Estimates, from a fitted model

compound | ML-estimated bandgap [electron volts]
Pt$_{0.603}$Fe$_{0.067}$Se$_2$ 0.83
K$_2$Al$_3$AgSe$_6$ 2.76
BaSr0.1Ca0.9Ge 0.80
MoS$_{0.1}$Se$_{1.9}$ 1.52
GaSb$_{0.9}$As$_{0.1}$ 0.65
Ga$_{0.19}$Al$_{0.81}$As 2.22
BeZn$_{2.25}$Mg$_{0.75}$Se$_4$ 3.40
Ag7.84Cu0.16SnSe6 0.80
Sc$_{0.01}$O$_{0.99}$ 3.32
SrCdO2 3.00
YSBr 3.85
SrBi$_2$Ga$_4$O$_{10}$ 3.12
Cs$_8$Ce$_2$I$_{18}$O$_{53}$ 2.67
LiInSnSe$_2$S$_2$ 2.38
RbSmCdTe3 1.75
Ca$_7$Mg$_2$Sb$_2$As$_4$ 1.47
Te$_{0.95}$S$_{0.05}$ 0.42
AsSe0.25S0.75 2.03
GdBi$_2$O$_4$F 2.67
Fe$_{0.0816}$Ni$_{0.9384}$O$_2$ 0.92
CsVN$_2$ 1.51
BePbN$_2$ 1.37
TlHgSbS$_3$ 1.91
Cs$_3$K$_{0.3}$Na$_{0.7}$Mo$_2$O$_8$ 4.56